Surrogate-model predictions

Crystal & Symmetry & System & Theory & Remark & Result \\
\hline
HfSiO4 & I41/amd & Y_Hf substitution beside an iron atom occupying a silicon site & ML-predicted HSE06 & shallow levels aren't counted & -2/-3 level, VBM-referenced 5.1 eV \\
monoclinic HfO2 & - & As substituting for Hf and the Zr-on-Hf substitution on neighbouring sites & estimated HSE06 & shallow levels aren't counted & +1/-1 level relative to the VBM 3.26 eV \\
α-quartz SiO2 & P3221 & single Li interstitial directly beside the Li-on-Si substitution & ML-estimated HSE06 & - & complex binding energy for total charge -2 3.65 eV \\
BN & - & Br on interstitial sites with charge +1, zinc-blende & ML-estimated r2SCAN & - & migration energy 2.91 eV \\
zircon, ZrSiO4 & - & C substituting for Si and Mg occupying one Zr site side by side & ML-HSE06 & shallow levels aren't counted & thermodynamic charge transition level (+2/+1) from the valence band 0.1 eV \\
zinc-blende AlAs & - & Nb_Al bound to a nearest-neighbour Al vacancy with charge -2 & ML-predicted r2SCAN & - & hopping barrier for long-range diffusion 2.05 eV \\
monoclinic ZrO2 & - & Ga on Zr's site next to Te on O's site & surrogate HSE06 & - & E_B (neutral) 2.74 eV \\
wurtzite AlN & - & In substituting for Al as a nearest neighbour of the P_N substitutional defect & ML-predicted HSE06 & shallow levels aren't counted & transition level below conduction band (+1/0) 4.57 eV \\
ZB InP & - & Nb on In's site next to Si on In's site & ML-HSE06 & - & binding energy (positive if they attract) (Fermi level at the conduction band's bottom) 0.06 eV \\
orthorhombic Si2N2O & - & complex of substitutional Hf on the Si site and one Mn atom in an interstitial position at nearest-neighbour separation & ML-predicted HSE06 & - & binding energy in the neutral charge state 0.67 eV \\
wurtzite GaN & P63mc & nearest-neighbour configuration of one Ga atom in an interstitial position and Be at a site normally held by Ga & ML-estimated HSE06 & shallow levels aren't counted & thermodynamic charge transition level (+2/0) from the valence band 2.94 eV \\
Cu2O & Pn-3m & Cu vacancy beside W substituting for Cu & estimated HSE06 & - & binding energy for all-neutral constituents 1.96 eV \\